Estimates from a network trained on simulations for real and hypothetical materials (not first-principles results).

ML-DD-RSH-CAM predicts that Ru on Fe's site in LaScFeCu2O7 (Imma) (remark: further charges may be stable) has a (+/0) defect level above the top of the valence band of 1.26 eV.